a film of MoC(10-10) [P-6m2] on SrZn2P2(0001) [P-3m1] was studied in ML-r2SCAN+rVV10 with HSE06 band edges (remark: this method failed a lab check), where its Schottky barrier to the conduction band equals 0.79 eV.
a film of FeCo(110) [Pm-3m] on InGaO3(0001) [P63/mmc] was studied in ML-r2SCAN+rVV10 with HSE06 band edges (remark: this method failed a lab check), where its Schottky barrier to the conduction band equals 0.07 eV.
a film of Sb(0001) [R-3m] on K2MgH4(001) [I4/mmm] was studied in ML-r2SCAN+rVV10 with HSE06 band edges (remark: this method failed a lab check), where its Schottky barrier to the conduction band equals 3.83 eV.
P63/mmc Pt2Si3(0001) on F-43m ZnSe(110) was studied in ML-r2SCAN+rVV10 with HSE06 band edges (remark: this method failed a lab check), where its Schottky barrier to the conduction band equals 0.99 eV.
a film of NiMnSb(111) [F-43m] on ZnSnSb2(100) [I-42d] was studied in ML-r2SCAN+rVV10 with HSE06 band edges (remark: this method failed a lab check), where its Schottky barrier to the conduction band equals 0.35 eV.
Within ML-r2SCAN+rVV10 with HSE06 band edges, a film of TiSi2(021) [Cmcm] on Bi2Al4O9(001) [Pbam] (remark: this method failed a lab check) is found to have a Schottky barrier to the conduction band of 1.44 eV.
Within ML-r2SCAN+rVV10 with HSE06 band edges, a film of CoSn(10-10) [P6/mmm] on CaSO4(001) [Cmcm] (remark: this method failed a lab check) is found to have a Schottky barrier to the conduction band of 3.81 eV.
Within ML-r2SCAN+rVV10 with HSE06 band edges, a film of Ag(111) [Fm-3m] on PbCl2(001) [Pnma] (remark: this method failed a lab check) is found to have a Schottky barrier to the conduction band of 1.13 eV.
P63/mmc Tm(10-10) on F-43m ZnS(110), fit 2 was studied in ML-r2SCAN+rVV10 with HSE06 band edges (remark: this method failed a lab check; 4f levels left out), where its Schottky barrier to the conduction band equals 1.03 eV.
Within ML-r2SCAN+rVV10 with HSE06 band edges, a film of CuAl2(211) [I4/mcm] on In2O3(100) [Ia-3], coincidence cell 2 (remark: this method failed a lab check) is found to have a Schottky barrier to the conduction band of -0.48 eV.
Within ML-r2SCAN+rVV10 with HSE06 band edges, a film of TaN(10-10) [P-62m] on Ag2BaS2(0001) [P-3m1] (remark: this method failed a lab check) is found to have a Schottky barrier to the conduction band of -0.09 eV.
Within ML-r2SCAN+rVV10 with HSE06 band edges, a film of Cu(100) [Fm-3m] on BaMg2P2(0001) [P-3m1] (remark: this method failed a lab check) is found to have a Schottky barrier to the conduction band of 0.27 eV.
Within ML-r2SCAN+rVV10 with HSE06 band edges, a film of IrSi(010) [Pnma] on SrTiO3(110) [Pm-3m] (remark: this method failed a lab check) is found to have a Schottky barrier to the conduction band of 0.12 eV.
Within ML-r2SCAN+rVV10 with HSE06 band edges, Fm-3m TaC(100) on P-3m1 La2O3(01-11), fit 4 (remark: this method failed a lab check) is found to have a Schottky barrier to the conduction band of 1.74 eV.
Within ML-r2SCAN+rVV10 with HSE06 band edges, a film of Pd2B(010) [Pnnm] on AlN(10-10) [P63mc] (remark: this method failed a lab check) is found to have a Schottky barrier to the conduction band of 3.24 eV.
Within ML-r2SCAN+rVV10 with HSE06 band edges, a film of CoSi(110) [P213] on AgAlTe2(110) [I-42d] (remark: this method failed a lab check) is found to have a Schottky barrier to the conduction band of 1.03 eV.
a film of MnGa(101) [P4/mmm] on MnF2(100) [P42/mnm] was studied in ML-r2SCAN+rVV10 with HSE06 band edges (remark: this method failed a lab check), where its Schottky barrier to the conduction band equals 2.55 eV.
a film of Nb(100) [Im-3m] on SiGe(110) [F-43m] was studied in ML-r2SCAN+rVV10 with HSE06 band edges (remark: this method failed a lab check), where its Schottky barrier to the conduction band equals 0.79 eV.
Within ML-r2SCAN+rVV10 with HSE06 band edges, a film of NbB2(10-11) [P6/mmm] on Al2TiO5(010) [Cmcm] (remark: this method failed a lab check) is found to have a Schottky barrier to the conduction band of 0.58 eV.
Within ML-r2SCAN+rVV10 with HSE06 band edges, Fm-3m TiN(100) on R-3m RbTbSe2(10-14) (remark: this method failed a lab check; 4f levels left out) is found to have a Schottky barrier to the conduction band of 0.50 eV.
Fm-3m ScS(100) on P42/mnm MgF2(110) was studied in ML-r2SCAN+rVV10 with HSE06 band edges (remark: this method failed a lab check), where its Schottky barrier to the conduction band equals 1.53 eV.
Within ML-r2SCAN+rVV10 with HSE06 band edges, a film of Nb(100) [Im-3m] on NaI(100) [Fm-3m] (remark: this method failed a lab check) is found to have a Schottky barrier to the conduction band of 0.72 eV.
Within ML-r2SCAN+rVV10 with HSE06 band edges, P6222 NbGe2(0001) on Pbcm PbO(100) (remark: this method failed a lab check) is found to have a Schottky barrier to the conduction band of 0.63 eV.
Within ML-r2SCAN+rVV10 with HSE06 band edges, a film of Ni2Ge(100) [Pnma] on GeS(100) [Pnma] (remark: this method failed a lab check) is found to have a Schottky barrier to the conduction band of 0.85 eV.